## cubic Sc₃Al₅O₁₂ (Ia-3d, #230)
ML-DFT (r2SCAN) results
average linear thermal expansivity at T = 300 K: 8 ppm/°C

## orthorhombic ZnMnGeS₄ (Pnma, #62), absolute temperature 300 K
ML-r²SCAN+U results
κ_L (isotopically pure): 3 W/mK

## Ti(0001) contact to Sb₂Te₃ monolayer
ML-r²SCAN+rVV10 results
work per unit area to rigidly separate the interface: 4.0 J/m^2

## melt-quenched amorphous W₂₈.₃Sr₂.₁O₃₄.₈N₃₄.₈
ML-r²SCAN+rVV10 results
remark: a learned potential made the glass
formation energy: -1.4 eV per atom